Properties predicted by machine learning for known or invented materials (not first-principles results).

ordered Ca₀.₅Ba₀.₅SiO₃ (C2/c, no. 15) by ML-r2SCAN shifted to the HSE06 gap -> long-wavelength birefringence 0.03
Ca₂SiO₄(100)/SrTiO₃(100) interface by ML-r2SCAN+rVV10 -> shortest distance across the interface 2.0 Å